# Surrogate-model predictions for real and hypothetical materials (not calculations)

Task: estimate the ML-hybrid DFT (HSE06) result for TlCeO(SbO$_4$) in Pnma.
Answer: high-frequency dielectric constant 4.3

Task: estimate the ML-r2SCAN+U and HSE06 result for Mn$_5$Nb$_3$Ge$_2$O$_{16}$ in P1.
Answer: high-frequency dielectric constant 4.5

Task: estimate the ML-DFT (r2SCAN) result for PdSi$_2$O$_6$ in P4$_2$/mnm.
Answer: r2SCAN electronic dielectric constant 5.8

Q: What does ML-hybrid DFT (HSE06) give for TbV2MoO6 in C2/c?
A: The high-frequency dielectric constant is 5.4.

Q: What does ML-hybrid DFT (HSE06) give for Ra$_2$YTlS$_5$ in Cmc2$_1$?
A: The high-frequency dielectric constant is 5.5.

Q: What does ML-r2SCAN and r2SCAN+rVV10 give for RbTi$_2$MnTlSe$_6$ in P$\bar{1}$?
A: The high-frequency dielectric constant is 10.

Q: What does ML-DFT (r2SCAN) give for La7Y7ThAl16SnO48 in C2?
A: The high-frequency dielectric constant is 4.2.

Q: What does ML-DFT (r2SCAN) give for Li2GeOS2 in Cmc21?
A: The high-frequency dielectric constant is 3.9.

Task: estimate the ML-r2SCAN and r2SCAN+rVV10 result for Tl$_4$GeI$_6$ in P4/mnc.
Answer: high-frequency dielectric constant 6.9

Task: estimate the ML-hybrid DFT (HSE06) result for Mg(IO3)F in P212121.
Answer: high-frequency dielectric constant 3.0

Task: estimate the ML-DFT (r2SCAN) result for Y3BiO3 in C2/m.
Answer: high-frequency dielectric constant 9

Q: What does ML-DFT (r2SCAN) give for CuHfTa$_2$O$_8$ in C2/c?
A: The high-frequency dielectric constant is 5.2.

Q: What does ML-DFT (r2SCAN) give for BaCdO$_2$ in R$\bar{3}$m?
A: The high-frequency dielectric constant is 4.4.

Q: What does ML-DFT (r2SCAN) give for HgZnS$_2$ in C2/m?
A: The r2SCAN electronic dielectric constant is 6.0.

Task: estimate the ML-DFT (r2SCAN) result for SrBr$_2$ in Pbca.
Answer: r2SCAN electronic dielectric constant 3.2

Task: estimate the ML-DFT (r2SCAN) result for AgAlP$_2$S$_6$ in P2$_1$.
Answer: r2SCAN electronic dielectric constant 5.8

Q: What does ML-hybrid DFT (HSE06) give for GaSbO$_4$ in Cmmm?
A: The high-frequency dielectric constant is 3.9.

Q: What does ML-DFT (r2SCAN) give for KF in P6$_3$/mmc?
A: The high-frequency dielectric constant is 1.9.

Task: estimate the ML-r2SCANh result for Y7HfSi8O28 in P1.
Answer: high-frequency dielectric constant 3.2

Task: estimate the ML-r2SCAN+U and HSE06 result for MnV(PO$_4$)$_2$F$_2$ in P$\bar{1}$.
Answer: high-frequency dielectric constant 4.0

Q: What does ML-PBEsol+U give for CaTi2NbCdCuO9 in P21/m?
A: The high-frequency dielectric constant is 6.3.

Q: What does ML-DFT (r2SCAN) give for Sc$_5$AlN$_6$ in C2/m?
A: The r2SCAN electronic dielectric constant is 9.

Q: What does ML-r2SCAN and r2SCAN+rVV10 give for Cs$_2$Li$_2$TiPd$_3$S$_7$ in Fmmm?
A: The high-frequency dielectric constant is 5.5.

Task: estimate the ML-hybrid DFT (HSE06) result for Sr$_3$Sc$_4$O$_9$ in P2$_1$2$_1$2$_1$.
Answer: high-frequency dielectric constant 3.8